Surrogate-model predictions

Q: What does ML-predicted r²SCAN+rVV10 give for Cu(111) on PdSi(011) (MnP structure) (remark: this method has passed no lab check, and failed one on pairs that react)?
A: The work of separation W_sep is 2.84 J/m^2.

Q: What does ML-predicted r²SCAN+rVV10 give for a film of Cu3Ge(001) [Pmmn] on Ga2Se3(010) [Cc] (remark: this method failed a lab check: work of separation)?
A: The work of separation W_sep is 0.93 J/m^2.

Task: estimate the ML-predicted r²SCAN+rVV10 result for a film of PaIr3(100) [Pm-3m] on PtAl(110) [P213].
Answer: work of separation W_sep 3.98 J/m^2

Q: What does ML-predicted r²SCAN+rVV10 give for a film of ScAl3(110) [Pm-3m] on CaB2O4(001) [Pbcn] (remark: this method failed a lab check: work of separation)?
A: The work of separation W_sep is 0.66 J/m^2.

Task: estimate the ML-predicted r²SCAN+rVV10 result for a film of ZnS(100) [F-43m] on ZnTe(100) [F-43m].
Answer: work of separation W_sep 0.8 J/m^2

Task: estimate the ML-predicted r²SCAN+rVV10 result for Ag(111) on ScN(001) (rock salt structure) (remark: this method failed its lab check).
Answer: work of separation W_sep 1 J/m^2

Task: estimate the ML-predicted r²SCAN+rVV10 result for a film of ScRh3(100) [Pm-3m] on Ga2Se3(010) [Cc] (remark: this method failed a lab check: work of separation).
Answer: work of separation W_sep 2.45 J/m^2

Task: estimate the ML-predicted r²SCAN+rVV10 result for a film of Fe2O3(01-12) [R-3c] on GdScO3(110) [Pnma].
Answer: work of separation W_sep 2.09 J/m^2

Q: What does ML-predicted r²SCAN+rVV10 give for P6/mmm YbSi2(11-20) on Pm-3m SrZrO3(100) (remark: this method failed a lab check: work of separation)?
A: The work of separation W_sep is 1.38 J/m^2.

Task: estimate the ML-predicted r²SCAN+rVV10 result for a film of MoC(10-10) [P-6m2] on LaCuO2(01-12) [R-3m] (remark: this method failed a lab check: work of separation).
Answer: work of separation W_sep 1.35 J/m^2

Q: What does ML-predicted r²SCAN+rVV10 give for a film of PdSb2(100) [Pa-3] on InBr(010) [Cmcm] (remark: this method failed a lab check: work of separation)?
A: The work of separation W_sep is 0.41 J/m^2.

Q: What does ML-predicted r²SCAN+rVV10 give for a film of V2MoO8(010) [Cmm2] on Bi2GeO5(100) [Cmc21]?
A: The work of separation W_sep is 0.68 J/m^2.

Q: What does ML-predicted r²SCAN+rVV10 give for a film of MgPd(111) [Pm-3m] on HfN(100) [Fm-3m]?
A: The work of separation W_sep is 2.33 J/m^2.

Q: What does ML-predicted r²SCAN+rVV10 give for P6/mmm LaCu2(10-11) on I4/mmm Ba2ZnN2(001) (remark: this method failed a lab check: work of separation)?
A: The work of separation W_sep is 1.23 J/m^2.

Q: What does ML-predicted r²SCAN+rVV10 give for a film of MgGeN2(100) [Pna21] on BaMg2P2(10-11) [P-3m1]?
A: The work of separation W_sep is 1.05 J/m^2.

Q: What does ML-predicted r²SCAN+rVV10 give for I41/amd Sn(110) on R-3m Bi(01-12)?
A: The work of separation W_sep is 0.8 J/m^2.

Q: What does ML-predicted r²SCAN+rVV10 give for a film of FeNi3(110) [Pm-3m] on BAs(110) [F-43m] (remark: this method failed a lab check: work of separation)?
A: The work of separation W_sep is 3.58 J/m^2.

Task: estimate the ML-predicted r²SCAN+rVV10 result for Pm-3m RuAl(100) on Pm-3m ZrRu(100).
Answer: work of separation W_sep 5.51 J/m^2

Q: What does ML-predicted r²SCAN+rVV10 give for a film of KTaO3(110) [Pm-3m] on CaF2(110) [Fm-3m]?
A: The work of separation W_sep is 1.14 J/m^2.

Task: estimate the ML-predicted r²SCAN+rVV10 result for a film of NdOBr(001) [P4/nmm] on ThOTe(001) [P4/nmm].
Answer: work of separation W_sep 0.39 J/m^2

Q: What does ML-predicted r²SCAN+rVV10 give for a film of W2C(010) [Pbcn] on MoP2(021) [Cmc21]?
A: The work of separation W_sep is 3.41 J/m^2.

Task: estimate the ML-predicted r²SCAN+rVV10 result for R-3 Mo3Te4(10-11) on P6/mmm YB2(10-11).
Answer: work of separation W_sep 1.67 J/m^2

Q: What does ML-predicted r²SCAN+rVV10 give for a film of NbB2(10-11) [P6/mmm] on Mg2Sn(111) [Fm-3m] (remark: this method failed a lab check: work of separation)?
A: The work of separation W_sep is 1.41 J/m^2.

Task: estimate the ML-predicted r²SCAN+rVV10 result for a film of HfH2(101) [I4/mmm] on NdZn(110) [Pm-3m].
Answer: work of separation W_sep 1.92 J/m^2

Task: estimate the ML-predicted r²SCAN+rVV10 result for a film of InTe(110) [Fm-3m] on LaCuOSe(100) [P4/nmm] (remark: this method failed a lab check: work of separation).
Answer: work of separation W_sep 0.67 J/m^2

Q: What does ML-predicted r²SCAN+rVV10 give for I41/amd YSi2(001) on Fm-3m SrF2(110) (remark: this method failed a lab check: work of separation)?
A: The work of separation W_sep is 0.53 J/m^2.

Q: What does ML-predicted r²SCAN+rVV10 give for a film of MoO2(001) [P42/mnm] on Ac(111) [Fm-3m]?
A: The work of separation W_sep is 2.86 J/m^2.

Q: What does ML-predicted r²SCAN+rVV10 give for a film of SiS2(010) [Ibam] on CsCl(100) [Pm-3m]?
A: The work of separation W_sep is 0.26 J/m^2.

Q: What does ML-predicted r²SCAN+rVV10 give for a film of InSb(110) [F-43m] on Na2S(110) [Fm-3m]?
A: The work of separation W_sep is 0.8 J/m^2.

Q: What does ML-predicted r²SCAN+rVV10 give for Pm-3m ErMg(110) on F-43m AlSb(110) (remark: this method failed a lab check: work of separation)?
A: The work of separation W_sep is 1.81 J/m^2.

Task: estimate the ML-predicted r²SCAN+rVV10 result for I-43m Ca4Al6O13(100) on Fm-3m SrSe(100).
Answer: work of separation W_sep 0.93 J/m^2

Q: What does ML-predicted r²SCAN+rVV10 give for Pm-3m HoRh(110) on Fm-3m Rb2TeCl6(110) (remark: this method failed a lab check: work of separation)?
A: The work of separation W_sep is 1.81 J/m^2.